Every entry in this file is a machine-learned estimate of what the listed functional would return, not a calculated or measured result. Some random noise has been added.

The estimated DFT-HSE06 prediction for the binding energy (neutral pair from neutral constituents, energy cost of separating the pair) of the C_i–P_O complex in beta-gallium oxide is about 0.9 eV.
Based on estimated DFT-HSE06, the binding energy (positive if they attract) (between neutral defects) for a cobalt–sulfur defect pair (Coᵢ–Sᵢ) in α-Ge is estimated at 1.6 eV.
In the estimated r²SCAN+rVV10 description of the Co(0001)/Y2SiO5(001) (X2 oxyorthosilicate type) interface after the addition of an amount of hydrogen equivalent to 1/2 ML (remark: this method failed a lab check: a work of adhesion's change between two substrates), the interfacial work of separation is 0.7 J/m^2.
The table lists the estimated DFT-r2SCAN relaxed work of separation (impurity left on the energetically preferred surface) for the Tl(0001)/W2C(111) (ζ-Fe2N type) boundary decorated with an amount of fluorine equivalent to 1.14 ML (remark: not checked against measurements) as 0.6 J/m^2.
Method: estimated DFT-HSE06; property: binding energy of the complex (neutral defects, isolated defects minus complex); structure: a Zr-on-Ti substitution neighboring a Cr-on-Ti substitution in rutile titanium(IV) oxide (P4_2/mnm); value: about 0.55 eV.
If you need the binding energy of the complex (neutral pair from neutral constituents, isolated defects minus complex) for a Sc<sub>i</sub>-S<sub>i</sub> pair in MgO (Fm-3m), estimated DFT-HSE06 gives 8.8 eV.
